Machine-learning estimates, not calculations

ferroelectric orthorhombic HfO2, Be(i)-H(i) complex
functional: ML-HSE06
remark: shallow levels aren't counted
(-/3-) CTL above the VBM: 5.53 eV

HfZrO4 (Pc), Sb(Zr)-Si(O) complex, modeled as an ordered alloy
functional: ML-HSE06
binding energy (positive = bound) for Fermi level at the host's own trapped hole's level: -0.67 eV

4H-SiC (P6_3mc), V(C)-Si(i) complex
functional: ML-HSE06
binding energy (positive = bound) for (V(C)-Si(i))•• formed from V(C)× + Si(i)••: 4.25 eV

α-Al2O3 (R-3c), La on Al's site next to Na on Al's site
functional: estimated HSE06
binding energy (positive = bound) for (La(Al)-Na(Al))• formed from La(Al)• + Na(Al)×: 1.2 eV

wurtzite GaN (P6_3mc), Hf(Ga)-Li(Ga) complex
functional: surrogate HSE06
remark: shallow levels aren't counted
(0/-) CTL above the VBM: 0.73 eV

wurtzite AlN (P63mc), interstitial Co next to interstitial Li
functional: ML-estimated HSE06
binding energy (positive = bound) for neutral defects: 1.51 eV

monoclinic ZrO2, Y(Zr)-O(i) complex
functional: surrogate HSE06
binding energy (positive = bound) for (Y(Zr)-O(i))•• formed from Y(Zr)× + O(i)••: 0.77 eV